Machine-learning estimates, not calculations

Compound	Symmetry	Case	Functional	Remark	Result
wurtzite AlN	-	La_Al-Zr_Al pair	ML-predicted HSE06	-	complex binding energy with E_F at the conduction band's bottom 0.51 eV
zinc-blende ZnSe	-	-2 state of Cu_Zn + V_Zn complex	ML-predicted r2SCAN	-	long-range migration barrier 1.27 eV
rutile GeO2	P42/mnm	F occupying one O site as a nearest neighbour of S substituting for O	ML-estimated HSE06	-	neutral complex dissociation energy 0.26 eV
4H-SiC	P63mc	Ga_C substitutional defect next to the Cl-on-C substitution	ML-estimated HSE06	-	binding energy (positive if they attract) (between neutral defects) 2.18 eV
α-Al2O3	-	interstitially diffusing Mo in the +6 charge state	surrogate r2SCAN	-	diffusion barrier 4.88 eV
Hf0.5Zr0.5O2 in hafnia's polar orthorhombic form, with Hf and Zr in alternate (001) planes	-	Fe on interstitial sites, q = +2	estimated r2SCAN	-	migration barrier 2.17 eV
diamond cubic Si	Fd-3m, No. 227	complex of vanadium at an interstitial site and Co at an interstitial site	estimated HSE06	shallow levels aren't counted	charge-state transition level (+2/+1) referenced to the VBM 0.45 eV
beta-Ga2O3	C2/m	complex of Mo on the Ga site and substitutional N on the O sublattice	surrogate HSE06	-	stabilization energy of the pair in Mo_Ga(+1) + N_O(0) → Mo_Ga–N_O(+1) 0.98 eV
InGaZnO4	P2/m	As on Zn's site next to Sn on In's site, an ordered alloy	surrogate HSE06	-	binding energy (positive if they attract) (As_Zn(+2) + Sn_In(+1) → As_Zn–Sn_In(+3)) -0.66 eV
wurtzite GaN	-	C on Ga's site next to interstitial Co	ML-HSE06	-	binding energy (positive if they attract) (Fermi level at the conduction band's bottom) 1.58 eV
h-BN	P63/mmc	La on B's site next to interstitial N	estimated HSE06	-	equilibrium binding energy at mid-gap 2.03 eV
hexagonal La2O3	-	Al replacing a La atom paired with Mg substituting for La	ML-estimated HSE06	-	complex binding energy, Al_La(0) + Mg_La(-1) → Al_La–Mg_La(-1) 0.18 eV
CdTe	F-43m	diffusing Hf interstitials in the +1 charge state, zinc-blende	ML-predicted r2SCAN	-	energy barrier for diffusion (excluding formation) 1.15 eV
monoclinic HfO2	-	Mg on Hf's site next to interstitial O	ML-HSE06	-	binding energy (positive if they attract) (Mg_Hf(-2) + O_i(0) → Mg_Hf–O_i(-2)) 0.6 eV
In2O3	Ia-3	interstitial Se diffusion, bixbyite, charge -2	ML-predicted r2SCAN	-	migration barrier 1.86 eV
zincite (ZnO)	-	Cl interstitial directly beside the Zn monovacancy	ML-estimated HSE06	-	binding energy (positive if they attract) (v_Zn(-1) + Cl_i(+1) → v_Zn–Cl_i(0)) 2.37 eV
monoclinic ZrO2	-	W_Zr substitutional defect in the first coordination shell of Si substituting for Zr	ML-predicted HSE06	-	binding energy (attraction positive) for Si_Zr(0) + W_Zr(+1) → Si_Zr–W_Zr(+1) 0.35 eV
YF3	-	interstitial Br, q = +1, orthorhombic	ML-HSE06	-	long-range migration barrier 0.95 eV
BAs	F-43m	substitutional Ca on the B sublattice diffusing with a B vacancy carrying total charge -2, zinc-blende	ML-r2SCAN	-	migration barrier 3.63 eV
rutile SnO2	-	substitutional Nb on the Sn site immediately neighbouring substitutional Mg on the Sn site	ML-estimated HSE06	-	E_B (neutral) 2.91 eV
ZB GaAs	-	first-neighbour pair formed by a single C atom replacing As and one Ca atom in place of a host Ga atom	ML-predicted HSE06	-	binding energy (attraction positive) for C_As(-1) + Ca_Ga(-1) → C_As–Ca_Ga(-2) -0.04 eV
periclase (MgO)	-	Re substituting for Mg and Ag on the Mg sublattice side by side	surrogate HSE06	-	binding energy (positive if they attract) (between neutral defects) 3.2 eV
AlAs	-	+1 state of Sb on interstitial sites, zinc-blende	ML-predicted HSE06	-	migration energy 1.08 eV
rock-salt TiN	-	Mn_N bound to a nearest-neighbour N vacancy	ML-predicted r2SCAN	-	migration barrier 3.63 eV
orthorhombic Si2N2O	-	+1 state of Fe_int	ML-estimated HSE06	-	kinetic barrier to long-range diffusion 0.47 eV
α-quartz SiO2	-	N_i defect in the first coordination shell of B substituting for Si	ML-predicted HSE06	shallow levels aren't counted	+1/0 ionization level above the VBM 2.09 eV
diamond	-	complex of a N atom occupying a C site and interstitial F	surrogate HSE06	-	reaction energy gain for N_C(+1) + F_i(-1) → N_C–F_i(0) 2.24 eV
zinc-blende GaSb	-	F in place of one Sb atom beside an As atom occupying a Ga site	surrogate HSE06	-	charge-conserving binding energy for As_Ga(+1) + F_Sb(+1) → As_Ga–F_Sb(+2) 1.09 eV
ZrSiO4	I41/amd	single Cu atom replacing Si and the B-on-Si substitution on neighbouring sites	ML-HSE06	shallow levels aren't counted	thermodynamic -2/-3 level above the valence band 2.64 eV
wurtzite BeO	-	-1 state of substitutional Lu on the Be sublattice diffusing with a Be vacancy	ML-estimated HSE06	-	kinetic barrier to long-range diffusion 2.44 eV
anatase TiO2	-	Cl at a site normally held by O paired with one Ba atom in place of a host Ti atom at nearest-neighbour distance	estimated HSE06	shallow levels aren't counted	transition level for +3/+1 relative to the VBM 1.27 eV
SiGe, ordered as zinc blende (the real alloy is random)	-	Au on Si's site next to interstitial Ni	ML-estimated HSE06	-	binding energy (positive if they attract) (Au_Si(-1) + Ni_i(0) → Au_Si–Ni_i(-1)) 0.61 eV